Machine-learning estimates, not calculations

1. germanium, N_Ge-P_Ge complex: ML-HSE06 pair binding energy at total charge 0 1.1 eV
2. 3C-SiC [F-43m], interstitial Ni immediately neighbouring Ge on the Si sublattice: estimated HSE06 binding energy evaluated at the conduction band's bottom 0.03 eV
3. LaAlO3 [R-3c], Ca(i) carrying total charge +2, rhombohedral: surrogate r2SCAN migration barrier 1.57 eV
4. rutile TiO2, interstitial Cr atom [+6]: estimated r2SCAN migration energy 0.89 eV
5. zinc-blende InP, C at an In site paired with a Cr atom at an interstitial site: ML-estimated HSE06 (remark: shallow levels aren't counted) +1/0 thermodynamic level (from VBM) 1.17 eV
6. GeO2 [P42/mnm], Sb migration by the interstitial mechanism, rutile, charge +1: ML-r2SCAN migration barrier 0.97 eV
7. HfZrO4 [Pc], substitutional K on the Hf sublattice paired with N replacing an O atom, an ordered alloy: ML-estimated HSE06 binding energy (positive if they attract) (K_Hf(-3) + N_O(+2) → K_Hf–N_O(-1)) 2.07 eV
8. polar orthorhombic HfO2, nearest-neighbour configuration of the Sr-on-Hf substitution and one Si atom in place of a host O atom: ML-predicted HSE06 (remark: shallow levels aren't counted) ε(0/-2) measured down from the conduction band edge 2.67 eV